1. Hf1 Sb1 Sc1 Se6 Sr1 (space group No. 7): ML-HSEsol εs 27.3
2. Al1 B1 Ga2 O6 (space group No. 4): ML-r2SCAN meta-GGA εs 10.3
3. LiV3[BNb2O8(OH)2]2·2H2O (space group No. 12): ML-r²SCAN+U and HSE06 εs 12.3
4. Ge4 O11 Sc2 (space group No. 15): ML-r2SCAN meta-GGA εs 11.7
5. As13 Ca4 Mg1 P1 Sr1 (space group No. 36): ML-r²SCAN and r²SCAN+rVV10 εs 17.2
6. Ga1 O5 V1 Zn2 (space group No. 194): ML-r2SCAN meta-GGA εs 12.1
7. KNbO3 (potassium niobate) (space group No. 148): ML-r2SCAN meta-GGA εs 12.7
8. F8 K2 Ni3 (space group No. 166): ML-r²SCAN+U and HSE06 εs 4.61
9. Ga1 Se3 Zr1 (space group No. 164): ML-r²SCAN and r²SCAN+rVV10 εs 17.4
10. Cu3 Fe1 O3 (space group No. 38): ML-r²SCAN+U, with HSE06's ε∞ εs 11.1
11. PbNiIO6 (space group P312): ML-r²SCAN+U, with HSE06's ε∞ εs 17.3
12. O2 Te1 Tm2 (space group No. 139): ML-r²SCAN and HSE06 εs 23.9